Surrogate-model predictions

Fm-3m La(111) on Pnma Sr2Si(010)
functional: ML-estimated r2SCAN+rVV10
remark: this method failed a lab check: work of separation
work of interfacial separation: 1.39 J m⁻²

V2O5(001)–Ir(001) interface
functional: ML-estimated r2SCAN+rVV10
remark: this method failed a lab check: a work of adhesion's change between two substrates
work of separation (WoS): 1.16 J m⁻²

hexagonal BaAg5(0001)/α-Ti2Se(010) interface
functional: ML-estimated r2SCAN+rVV10
work of interfacial separation: 1.94 J m⁻²

A15 Cr3Si(111)/orthorhombic Mo2C(010) interface
functional: ML-estimated r2SCAN+rVV10
work of interfacial separation: 5.32 J m⁻²

bcc Ta(100)/tetragonal Ba2ZnN2(101) interface
functional: ML-estimated r2SCAN+rVV10
remark: this method failed a lab check: work of separation
work of interfacial separation: 1.56 J m⁻²

cementite-type Cr3C(001)/hexagonal Cr2AlC(0001) interface
functional: ML-estimated r2SCAN+rVV10
work of interfacial separation: 6.02 J m⁻²

monoclinic CuAl(001)/rock-salt ErAs(100) interface
functional: ML-estimated r2SCAN+rVV10
work of interfacial separation: 1.83 J m⁻²

rutile IrO2(110)/cubic Ir3Ge7(100) interface
functional: ML-estimated r2SCAN+rVV10
work of interfacial separation: 2.6 J m⁻²

perovskite Ti3AlC(100)/hexagonal Ru(0001) interface
functional: ML-estimated r2SCAN+rVV10
work of interfacial separation: 4.6 J m⁻²

monoclinic Ba3As14(011)/cubic CaO(100) interface
functional: ML-estimated r2SCAN+rVV10
work of interfacial separation: 0.16 J m⁻²

P4/mmm NbIr(100) on P6/mmm ZrB2(0001)
functional: ML-estimated r2SCAN+rVV10
work of interfacial separation: 6.27 J m⁻²

cubic Mo3Si(110)/rhombohedral Al2O3(01-12) interface
functional: ML-estimated r2SCAN+rVV10
remark: this method failed a lab check: work of separation
work of interfacial separation: 1.99 J m⁻²

antifluorite Ir2P(100)/cubic YZn(100) interface
functional: ML-estimated r2SCAN+rVV10
work of interfacial separation: 4.71 J m⁻²

L12 CuAu3(110)/tetragonal MoO2(100) interface
functional: ML-estimated r2SCAN+rVV10
work of interfacial separation: 1.11 J m⁻²

monoclinic Ni3Sn4(100)/cubic YMg(110) interface
functional: ML-estimated r2SCAN+rVV10
work of interfacial separation: 2.91 J m⁻²

CoSi2(111)–Y(0001) interface
functional: ML-estimated r2SCAN+rVV10
remark: this method has passed no lab check, and failed one on pairs that react
work of separation (WoS): 3.89 J m⁻²

rhombohedral RbTbSe2(0001)/rhombohedral Sb2TeSe2(0001) interface
functional: ML-estimated r2SCAN+rVV10
work of interfacial separation: 0.31 J m⁻²

cubic Xe(111)/rhombohedral RbSmS2(0001) interface
functional: ML-estimated r2SCAN+rVV10
work of interfacial separation: 0.12 J m⁻²

monoclinic ZrTe3(10-1)/fluorite CaF2(110) interface
functional: ML-estimated r2SCAN+rVV10
remark: this method failed a lab check: work of separation
work of interfacial separation: 0.33 J m⁻²

monoclinic Ta6S(10-1)/bcc W(110) interface
functional: ML-estimated r2SCAN+rVV10
work of interfacial separation: 4.77 J m⁻²

orthorhombic V6Si5(110)/hexagonal BN(0001) interface
functional: ML-estimated r2SCAN+rVV10
remark: this method failed a lab check: work of separation
work of interfacial separation: 0.34 J m⁻²

δ-Ni2Si(001)/B2 HoRh(100) interface
functional: ML-estimated r2SCAN+rVV10
work of interfacial separation: 4.54 J m⁻²

monoclinic TaSb2(20-1)/tetragonal TiSb2(112) interface
functional: ML-estimated r2SCAN+rVV10
work of interfacial separation: 1.23 J m⁻²

Fm-3m Ir(110) on F-43m TmNiSb(110)
functional: ML-estimated r2SCAN+rVV10
remark: this method failed a lab check: work of separation
work of interfacial separation: 3.71 J m⁻²